Learned estimates of DFT results (not calculations):

compound & space group & system & functional & remark & result \\
\hline
ordered Fr3KBa0.5Sr1.5Cl8 & I4/mmm & - & ML-r2SCAN+rVV10 & - & mean electron effective mass 0.41 m_e \\
Ta3In3GePt2O15 & Pmc21 & - & ML-r2SCAN and r2SCAN+rVV10 & - & electronic permittivity 6.12 \\
Ga3BiO6 & P-1 & bismuth antisite on the gallium site, Δμ at the growth limit of lowest defect ΔH_f & ML-r2SCAN with HSE06 band edges & further charges may be stable & formation energy with Fermi level in mid gap 1.33 eV \\
Al2BiSc & P4/mmm & (1 1 0) face & ML-DFT-r2SCAN & - & work function 3.89 eV \\
NbTi2Si & Cmcm & (1 1 0) face & ML-r2SCAN+D4 & - & surface energy 2.37 J/m2 \\
orthorhombic Ba2ZnSb2 (110) grown on γ-Bi2MoO6 (100) & - & - & ML-r2SCAN+rVV10 & this method failed a lab check & work of separation 0.90 J/m² \\
Zn7Si9Sb16 & P-4 & - & ML-DFT-r2SCAN & - & predicted band gap 0.64 eV \\
RuPb on amorphous Al2O3 & - & - & ML-DFT-r2SCAN & a learned potential made the glass & unrelaxed work of separation 0.19 J/m² \\